## ZnₓCd₁₋ₓSe (x = 0.375)/ZnS₀.₆₈₇₅Se₀.₀₆₂₅Te₀.₂₅ heterojunction, (110) orientation, at the in-plane lattice constant of In₀.₂₅Ga₀.₇₅As
ML-HSE06 with spin–orbit coupling results
remark: this method failed a lab check
hole barrier from the first layer into the second: -0.1 eV

## Si₁₋ₓSnₓ (x = 0.03125)/germanium heterojunction, (001) orientation, at the in-plane lattice constant of Si₀.₈₇₅Ge₀.₁₂₅
ML-HSE06 with spin–orbit coupling results
remark: this method failed a lab check
hole barrier from the first layer into the second: -0.9 eV